Estimates, from a fitted model

# ML-estimated linear thermal expansivity [10⁻⁶/K]; ML-estimated volume per atom [Å³]; ML-estimated thermal conductivity κ [W/(m K)]
Nb3.9Ge0.1 7.7, 18.0, 31.2
CoRh2Se4 12, 17.9, 2.11
LaSi3 13, 19.6, 18.6
Al6Cd3Si6W2C2 8, 15.8, 9.3
IF (iodine monofluoride) 42, 25, 1.21
Nb0.4Ta0.6B1.92 6.9, 8.9, 71
Rb3Na(WO4)2 30, 18.5, 1.20
Mo0.99W0.01 5.1, 15.5, 157
HoHS 12, 15.1, 4.72
Ga6P 15, 20, 16.7
K24Sn136 18, 32, 11.0
Mn3Bi0.05Sn0.95C 15, 12.9, 6.0
Mg3WN4 7.0, 12.8, 11.3
Mg0.27Mn0.73I2O6 20, 14.8, 1.40
Ba2NiN2 18, 22, 2.19
Mo0.84V0.16 6.1, 15.2, 122
Mn0.39Zn0.61O 7.8, 11.7, 7.6
Er0.1Hf0.9C0.94 6.9, 13.1, 23.9
CeAlSi0.2Ge0.8 14, 22, 2.19
NaYbMo2O8 10, 13.4, 2.94
NaLu(WO4)2 10, 12.2, 2.85
Ni3RhAsS7 12, 16.6, 2.39
Lu2Pt3S9 10, 20, 7.7